Surrogate-model predictions

Task: estimate the surrogate HSE06 result for substitutional Nb on the Hf sublattice beside F in place of one O atom in hafnon, HfSiO4.
Answer: complex binding energy with E_F at the valence band's top -0.36 eV

Task: estimate the estimated HSE06 result for vacancy-mediated sodium diffusion in GaN (space group P63mc) (wurtzite, on Ga's site, paired with a vacancy of Ga, charge -5).
Answer: diffusion barrier 2.27 eV

Task: estimate the ML-predicted HSE06 result for a F atom occupying a N site beside substitutional Be on the B sublattice in bulk hexagonal BN.
Answer: binding energy for Be_B(-1) + F_N(+1) → Be_B–F_N(0) 2.51 eV

Q: What does estimated HSE06 give for As on the Be site paired with Hf on the Be site in alpha-BeO (remark: shallow levels aren't counted)?
A: The transition level for 0/-1 relative to the VBM is 6.84 eV.

Task: estimate the ML-HSE06 result for an extra Li atom between lattice sites and In occupying one Zr site on neighbouring sites in monoclinic ZrO2 (remark: shallow levels aren't counted).
Answer: CBM-referenced depth of ε(+1/0) 4.83 eV

Task: estimate the estimated HSE06 result for a complex of Sr at a site normally held by Ga and Li occupying one Ga site at nearest-neighbour separation in β-Ga2O3.
Answer: complex binding energy for total charge -2 0.27 eV

Q: What does estimated HSE06 give for a complex of a molybdenum atom occupying an indium site and sulfur on the oxygen site in bixbyite In2O3 (space group Ia-3) (remark: shallow levels aren't counted)?
A: The transition level above valence band (+7/+5) is 0.02 eV.

Q: What does ML-predicted HSE06 give for Sr migration by the interstitial mechanism in La2O3 (space group P-3m1) (hexagonal, charge +2)?
A: The diffusion barrier is 1.35 eV.